Learned estimates of DFT results:

Q: What does ML-r²SCAN+U give for trigonal TlMnGaF₆ in #149?
A: The magnetisation is 0.43 T.

Q: What does ML-r²SCAN with HSE06 band edges give for V3Ir on BeTe(001) (remark: this method failed a lab check)?
A: The hole barrier is 0.4 eV.

Q: What does ML-hybrid DFT (HSE06) give for rhombohedral FeIn(BO₃)₂ in #148?
A: The birefringence is 0.11.

Q: What does ML-DFT (r2SCAN) give for rhombohedral PdZnCuF₆ in #148?
A: The electron Frohlich coupling is 6.

Task: estimate the ML-r²SCAN+rVV10 result for monoclinic KNdAs₄Au₂ in #8.
Answer: colour CIELAB (L*) 70

Q: What does ML-r²SCAN+U give for the (011) facet of monoclinic RaMgCo₂F₈ in #10 (from the bulk band edges)?
A: The electron affinity is 2.6 eV.

Task: estimate the ML-PBEsol+U result for monoclinic MgNiP₂O₇ in #5.
Answer: largest longitudinal d 4 pC/N

Q: What does ML-DFT (r2SCAN) give for Sc4Ti3WN8 in R-3m?
A: The colour CIELAB (L*) is 76.

Task: estimate the ML-DFT (r2SCAN) result for orthorhombic RaRuOF₄ in #57.
Answer: transverse sound speed 2.1 km/s

Q: What does ML-DFT (r2SCAN) give for CaMgZnIn in F-43m?
A: The mean sound speed is 2.6 km/s.

Task: estimate the ML-DFT (r2SCAN) result for trigonal Ba₂Sc₂Nb₆Co in #164.
Answer: colour CIELAB (L*) 80

Q: What does ML-DFT (r2SCAN) give for Cr3Sb6O11 in P-3m1?
A: The mean field temperature is 247 K.

Task: estimate the ML-DFT (r2SCAN) result for hexagonal Ti₄CrC₃ in #194.
Answer: unscreened plasma energy of free electrons 2.3 eV

Task: estimate the ML-DFT (r2SCAN) result for monoclinic MoRhPd₄ in #10.
Answer: interband ε2 (1.5 eV) 48

Task: estimate the ML-DFT (r2SCAN) result for monoclinic CaBeB₂O₅ in #14.
Answer: mean longitudinal polar phonon 75 meV

Task: estimate the ML-r²SCAN+rVV10 with HSE06 band edges result for a phosphorus substitutional on sulfur in rhombohedral RbDyS₂ in #166 (remark: further charges may be stable; 4f levels left out).
Answer: transition level below conduction band (+1/0) 2.3 eV

Q: What does ML-r²SCAN+rVV10 shifted to the HSE06 gap give for triclinic Rb₁₃PuH₂Cl₁₃ in #2?
A: The refractive index at 589 nm is 1.6.

Task: estimate the ML-r²SCAN+rVV10 shifted to the HSE06 gap result for Na5TaWSe8 in C2.
Answer: direct absorption at 589 nm 8 per μm

Task: estimate the ML-DFT (r2SCAN) result for orthorhombic GdMn₂AlC in #63.
Answer: largest atomic moment 7 μB

Task: estimate the ML-DFT (r2SCAN) result for monoclinic SiPd₆ in #12.
Answer: longitudinal sound speed 4.7 km/s

Q: What does ML-r²SCAN+rVV10 give for tetragonal Rh₂SeO₇ in #129?
A: The volume is 13 Å³/atom.

Task: estimate the ML-DFT (r2SCAN) result for rhombohedral Zr₂NiAl₃ in #166.
Answer: cohesive energy with spin-orbit coupling 5.1 eV/atom

Q: What does ML-r²SCAN+SOC give for triclinic C₁₂H₁₀Cl₂N₂Te₄Pd in #2?
A: The conduction spin splitting is 0 meV.

Task: estimate the ML-r²SCAN+rVV10 and r²SCAN result for monoclinic Ba₂Y₂ScAlSe₉ in #3.
Answer: highest polar longitudinal frequency 414 cm-1